Estimates from a network trained on simulations for known or invented materials

ML-r2SCAN+rVV10 with HSE06 band edges run on Cs₂S₃(110) [Cmc2₁]/Ag₅SbS₄(110) [Cmc2₁] finished: VBO (Cs₂S₃ − Ag₅SbS₄) = 0.41 eV